Surrogate-model predictions

- orthorhombic WTe<sub>2</sub> (001) grown on cubic CuAu<sub>3</sub> (110): ML-predicted r2SCAN+rVV10 W<sub>sep</sub> 0.97 J/m²
- cubic SrPd<sub>2</sub> (111) grown on cubic Li<sub>3</sub>Sb (111): ML-predicted r2SCAN+rVV10 (remark: this method failed a lab check: work of separation) W<sub>sep</sub> 1.36 J/m²